Neural-network predictions for real and hypothetical materials (not simulated directly)

* Pt3Rh4 (P-1): ML-r2SCAN meta-GGA bulk elastic modulus 270 GPa
* Nb2Ni3Ag (P63/mmc): ML-r2SCAN meta-GGA ω_p 3.15 eV
* Pd7AuP2 (I4/mmm): ML-r2SCAN meta-GGA (remark: without LO-TO splitting) top zone-centre optical mode 338 1/cm
* ZnCdSe (Zn fraction 0.25)/In0.375Al0.625As0.8125P0.1875 heterojunction, coherently strained to (110)-oriented GaAs: ML-HSE06 with spin–orbit coupling (remark: this method failed a lab check) conduction band offset of In0.375Al0.625As0.8125P0.1875 with respect to Zn0.25Cd0.75Se 0.68 eV
* In2SiTe5 (100) surface (C2): ML-r2SCAN+rVV10 ionization potential 5.31 eV
* amorphous Cr65B32Ti3 oxide: ML-r2SCAN meta-GGA (remark: a learned potential made the glass) static k value 9.1
* K2BaOs4O12 (R-3): ML-r2SCAN+rVV10 estimated band gap 0.91 eV
* CaVB4 (0001) surface (P6/mmm): ML-r2SCAN meta-GGA surface formation energy 1.62 J/m^2
* Ba12Hf4Ga11N4 (R-3c): ML-r2SCAN meta-GGA ΔH_f -0.70 eV atom⁻¹
* La2Cu9NiSe9 (I2_12_12_1): ML-r2SCAN+rVV10 estimated band gap 0.00 eV
* a-In2O3-SnO2-GeO2 (molar ratio 43.9:46:10.1): ML-r2SCAN+rVV10 (remark: a learned potential made the glass) formation energy per atom -1.77 eV atom⁻¹
* BiMnGaO5 (Pbam), (100) surface: ML-r2SCAN+U ionization potential 5.73 eV